Machine-learning estimates for real and hypothetical materials (not calculations)

Compound; Space group; Method; ε_∞
MgCa2GeSe4; Pnna; ML-HSE06 hybrid DFT; 7.10